Machine-learning estimates for possibly hypothetical materials (not calculations).

At the ML-r²SCAN level, CaRh₂Sn₂(1 1 0) surface (I4/mmm) shows a surface energy of 1.04 J/m2.
At the ML model of a dielectric-dependent hybrid with spin–orbit coupling level, the β-Al₀.₂₅In₀.₅Ga₁.₂₅O₃/β-In₀.₅Al₁.₅O₃ heterojunction (substrate: β-Al₀.₅Ga₁.₅O₃(001)) (remark: this method failed a lab check) shows a hole barrier from the first layer into the second of 0.47 eV.
At the ML-r2SCAN+rVV10 with HSE06 band edges level, the TiSe₂–1L ZrS₂ interface (remark: this method failed a lab check) shows an electron barrier of 0.48 eV.
According to ML-r2SCAN+rVV10, an AlGa₃N₄(010) [wurtzite (11-20)]/Bi₂MgO₆(101) stack (remark: this method failed a lab check) has a work of separation of 2.27 J/m².